- iridium(111) deposited on TaN-terminated ditantalum nitride (11−21): ML-r2SCAN+rVV10 (remark: this method failed a lab check) reversible work per unit area to separate the interface into two free surfaces 5.25 J/m^2
- CaSnO3/PbZr0.5Hf0.5O3 on BaSn0.5Ge0.5O3(001): an ML model of a dielectric-dependent hybrid with spin–orbit coupling (remark: this method failed a lab check) Ev(CaSnO3) - Ev(PbZr0.5Hf0.5O3) -1.48 eV
- Fe2P-type palladium silicide (11-21) on top of rhombohedral thallium(I) oxide (0001): ML-r2SCAN+rVV10 with HSE06 band edges (remark: this method failed a lab check) electron injection barrier -0.17 eV
- monolayer phosphorene on Ga(010): ML-r2SCAN+rVV10 with HSE06 band edges (remark: this method failed a lab check) electron injection barrier 0.56 eV
- amorphous Ta45Ti27Si17La11 oxide: ML-r2SCAN with HSE06's shift (remark: a learned potential made the glass; this method failed a lab check) estimated Tauc-plot optical bandgap 4.44 eV
- ZrNaRbO3 (C2/c, monoclinic): ML-DFT-r2SCAN formation energy -2.71 eV atom⁻¹
- cubic germanium telluride (100)/cubic Ca3SnO(100) interface: ML-r2SCAN+rVV10 with HSE06 band edges Ev(GeTe) - Ev(Ca3SnO) -0.70 eV
- La2SbH2I (P-3m1): ML-DFT-r2SCAN mh 0.62 m₀